Machine-learning estimates, not calculations

β-Si3N4 in P6_3/m, no. 176, vanadium interstitial paired with a substitutional germanium impurity at the silicon site; estimated HSE06; E_b (Ge_Si[−2] + vanadium_i[0] → (Ge_Si–vanadium_i)[−2], energy released on pairing): 1.15 eV
HfO2 in Pca2_1, no. 29, tungsten–lithium complex (W_Hf–Li_Hf); ML-predicted HSE06 (remark: shallow levels aren't counted); (−1/−2) double acceptor level above the valence band: 3.66 eV
beta-SiC, tantalum–nickel complex (Ta_C–Ni_C); ML-HSE06; E_b (Ni_C[+1] + Ta_C[+1] → (Ni_C–Ta_C)[+2], energy released on pairing): 0.21 eV
cubic GaAs, lithium–aluminum complex (Li_i–Al_Ga); ML-HSE06; E_b (neutral pair from neutral constituents, energy released on pairing): -0.06 eV
alpha-Al2O3, molybdenum–copper complex (Mo_Al–Cu_Al); surrogate HSE06; E_b (Cu_Al[−2] + Mo_Al[0] → (Cu_Al–Mo_Al)[−2], energy released on pairing): 0.36 eV
beta-Ga2O3, scandium–carbon complex (Sc_Ga–C_O); ML-HSE06 (remark: shallow levels aren't counted); (+4/+3) transition level below the conduction band: 2.11 eV
diamond-cubic Ge in Fd-3m, In on Ge's site next to Zn on Ge's site; surrogate HSE06; E_b (neutral pair from neutral constituents, energy released on pairing): 0.06 eV
HfZrO4 in Pc, no. 7, zinc–strontium complex (Zn_Zr–Sr_Hf), an ordered alloy; ML-estimated HSE06 (remark: shallow levels aren't counted); (−2/−4) transition level above the valence band: 1.94 eV
alpha-quartz SiO2 in P3221, Be on Si's site next to Sc on Si's site; ML-HSE06; E_b (Be_Si[0] + Sc_Si[0] → (Be_Si–Sc_Si)[0], energy released on pairing): 2.13 eV
hexagonal GaN, hydrogen–titanium complex (H_i–Ti_Ga); estimated HSE06; E_b (Ti_Ga[+1] + H_i[+1] → (Ti_Ga–H_i)[+2], energy released on pairing): -0.26 eV
zinc-blende SiGe in F-43m, vacancy of Ge next to interstitial Mn, an ordered alloy; ML-HSE06 (remark: shallow levels aren't counted); (+1/0) donor level above the valence band: 0.12 eV
h-BN, strontium–lithium complex (Sr_B–Li_B); estimated HSE06 (remark: shallow levels aren't counted); (+2/+1) double donor level above the valence band: 0.04 eV